Machine-learning estimates, not calculations

Formula & Theory & Remark & Ideal work of separation [J/m²] \\
\hline
P-6m2 WN(10-12) on F-43m InAs(110) & ML-predicted r²SCAN+rVV10 & this method failed a lab check: work of separation & 2.3 \\
TbTe(100) [Fm-3m]/Co2MnSn(100) [Fm-3m] stack & ML-predicted r²SCAN+rVV10 & - & 2.6 \\
TaB2(10-11) [P6/mmm]/RbGeI3(100) [Pm-3m] stack & ML-predicted r²SCAN+rVV10 & this method failed a lab check: work of separation & 0.7 \\
KLaTe2(10-14) [R-3m]/Ag2O(100) [Pn-3m] stack & ML-predicted r²SCAN+rVV10 & - & 1.7 \\
Fm-3m Ag(111) on P4/mbm Hf3Si2(110) & ML-predicted r²SCAN+rVV10 & - & 2.9 \\
Pm-3m Sc3InN(100) on Pnnm Pd2B(010) & ML-predicted r²SCAN+rVV10 & - & 3 \\
V3B4(001) [Immm]/InP(100) [F-43m] stack & ML-predicted r²SCAN+rVV10 & this method failed a lab check: work of separation & 3.4 \\
Co(0001) coating on ReB2(11−20) & ML-predicted r²SCAN+rVV10 & this method has passed no lab check, and failed one on pairs that react & 4.6 \\
Bi3Se4(0001) [R-3m]/Y3Ge5(010) [Fdd2] stack & ML-predicted r²SCAN+rVV10 & - & 1.3 \\
NbAs(001) [I4_1md]/TaRu(110) [P4/mmm] stack & ML-predicted r²SCAN+rVV10 & - & 5.1 \\
Pt3Sn(111) on SnO2(100) (rutile structure) & ML-predicted r²SCAN+rVV10 & this method failed a lab check: a work of adhesion's change between two substrates & 1.3 \\
Zr2Ni(101) [I4/mcm]/LiC(101) [Immm] stack & ML-predicted r²SCAN+rVV10 & this method failed a lab check: work of separation & 1.9 \\